Estimates from a network trained on simulations for known or invented materials (not simulated directly):

Task: estimate the ML-DFT-r2SCAN result for Y2Mg22In7Fe14Pd [Amm2].
Answer: ΔE_f -0.01 eV atom⁻¹